Neural-network predictions for possibly hypothetical materials (not simulated directly).

Formula  Symmetry  Theory  Result
Cs$_6$Te$_2$O  Immm  ML-r2SCAN + spin-orbit coupling  linear spin-splitting coefficient of the conduction band 0.0000 eV Å
Rh$_6$NiB$_4$  P$\bar{6}$m2  ML-DFT-r2SCAN  CIELAB lightness L* 77.3